Learned estimates of DFT results for known or invented materials (not calculations)

## amorphous Y0.63Ta0.37Ox
ML-DFT (r2SCAN) results
remark: a learned potential made the glass
static relative permittivity: 19.6